Predictions of a model fitted to DFT for known or invented materials (not first-principles results):

TiN (001) coating on Al2SiO5 (101) by ML-r²SCAN+rVV10 with HSE06 band edges → Φ_Bn 1.80 eV